The following values are all machine-learning estimates of the named functional's results, rather than calculations or measurements. Some random noise has been added.

With exchange and correlation described by ML-HSE06, the binding energy Eb (energy released on pairing) for neutral pair from neutral constituents for a defect pair of a substitutional Ga impurity and S in an interstitial position (Ga_Ge–S_i) in α-Ge is 0.34 eV.
The entry for a Ta-vacancy complex in Ge (germanium) records the ML-HSE06 pairing energy for neutral defects (isolated defects minus complex) as 2.3 eV.
Method: ML-HSE06; property: association energy (neutral defects, energy released on pairing); structure: an O(i)-Sc(Si) pair in zinc-blende Si0.5Ge0.5 (F-43m, chemically ordered alloy); value: 1.34 eV.
The ML-HSE06 prediction for the E<sub>bind</sub> for neutral pair from neutral constituents (> 0 is attractive) of the Co-Zr pair (Co<sub>i</sub>–Zr<sub>i</sub>) in Si-I is about 1.3 eV.
For the total complex binding energy (summed formation energies of the neutral constituents minus that of the neutral cluster) for a vacancy decorated with two Se on adjacent substitutional sites in diamond cubic Si (Fd-3m), the ML-HSE06 value is 5.5 eV.
Turning to a nearest-neighbor Auᵢ–W_Si pair in Si, the ML-HSE06 binding energy (positive if they attract) (between neutral defects) amounts to 3.0 eV.
Here the interstitial trapping energy (energy before capture minus energy after, neutral charge states throughout) for a complex of one vacancy and one Bi on adjoining lattice sites in diamond cubic Si (Fd-3m) after capturing an extra niobium atom between lattice sites is given by ML-HSE06 as 3.0 eV.
